Estimated by a model fitted to DFT

formula & symmetry & case & theory & remark & result \\
\hline
fluorite CaF2 & - & complex of a Li atom occupying a Ca site and Si replacing a Ca atom & estimated HSE06 & - & pair binding energy at total charge -3 -0.27 eV \\
Cu2O & Pn-3m & interstitial H beside Ba substituting for Cu & ML-estimated HSE06 & shallow levels aren't counted & energy of the +1/0 transition above the valence band top 0.82 eV \\
ZrSiO4 & I41/amd & single B atom replacing Si paired with the Hf-on-Si substitution at nearest-neighbour distance & ML-HSE06 & - & binding energy (positive if they attract) (between neutral defects) 0.37 eV \\
wurtzite GaN & - & Ga_i-O_i complex & surrogate HSE06 & shallow levels aren't counted & thermodynamic +1/-1 level above the valence band 2.99 eV \\
3C-SiC & F-43m & Fe interstitial directly beside the In_C substitutional defect & surrogate HSE06 & - & binding energy (attraction positive) for In_C(+1) + Fe_i(+2) → In_C–Fe_i(+3) 0.59 eV \\
HfO2 & Pca21 & beryllium hopping via vacancies, polar orthorhombic, on Hf's site, paired with a vacancy of Hf, charge -6 & ML-estimated r2SCAN & - & migration barrier 1.91 eV \\
HfZrO4 & Pc & Ta-on-Zr substitution in the first coordination shell of the F_O substitutional defect, an ordered alloy & ML-HSE06 & shallow levels aren't counted & -2/-3 level, VBM-referenced 5.42 eV \\
α-quartz SiO2 & - & nearest-neighbor pair of an O interstitial and substitutional N on the O sublattice & estimated HSE06 & - & energy lowering upon pairing, N_O(0) + O_i(0) → N_O–O_i(0) 2.02 eV \\